Estimates for ideal, clean interfaces

{"formula": "AlSb (100) on a Ba2In2O5 (100) substrate", "xc": "ML-estimated r2SCAN+rVV10", "ideal work of separation [J/m²]": 4.1}
{"formula": "Tb (0001) on a Hf3AlN (010) substrate", "xc": "ML-estimated r2SCAN+rVV10", "ideal work of separation [J/m²]": 3.2}
{"formula": "Rh (100) on a Sr4P2O (101) substrate", "xc": "ML-estimated r2SCAN+rVV10", "remark": "this method failed a lab check: work of separation", "ideal work of separation [J/m²]": 2.5}
{"formula": "TaP (101) on a ScAl3 (111) substrate", "xc": "ML-estimated r2SCAN+rVV10", "ideal work of separation [J/m²]": 2.6}